The following values are all machine-learning estimates of the named functional's results, rather than calculations or measurements. Some random noise has been added.

Question: For N at an interstitial site where YIn3 (relaxed from COD 1539399) meets Si(110) (remark: an idealized interface), what is the energy of segregation (dopant at the optimal interface site minus dopant in the semiconductor) in surrogate r2SCAN? Answer: about -2.39 eV.
Surrogate r2SCAN | a single Zn interstitial sitting between the Hf5Si3 (Mn5Si3 type) film and the Ge(001) surface (remark: an idealized interface) | bulk-to-interface transfer energy (dopant energy at the best interface site minus that in the semiconductor) | -2.69 eV
In surrogate r2SCAN, the dopant segregation energy (best interface site relative to the semiconductor interior, negative if the interface is preferred) associated with a single S atom replacing Si at the boundary between Si(111) and a film of NbAu2 (remark: an idealized interface) is -1.5 eV.
The surrogate r2SCAN solute segregation energy (energy with the dopant at its preferred interface site less that with it in the semiconductor) for the Zr interstitial at the SiGe3(001) face beneath a layer of amorphous Y0.8Ta0.2O1.7 (remark: an idealized interface; a learned potential made the glass) is -5.6 eV.
Entry for Ru at an interstitial site at the buried interface of WGe2-covered Si(110) (remark: an idealized interface): surrogate r2SCAN segregation energy (best interface site versus semiconductor bulk, negative values favour pile-up) = -1.4 eV.
Turning to the Co_i defect at the junction of NbAu2 and Si(001) (remark: an idealized interface), the surrogate r2SCAN segregation energy per atom (most stable interface position minus a position inside the semiconductor) amounts to -1.3 eV.
For reference, the surrogate r2SCAN segregation energy for Be substituting for Si at the junction of TiPt3 (relaxed from COD 1539263) and Si(111) (remark: an idealized interface) is -1.5 eV.
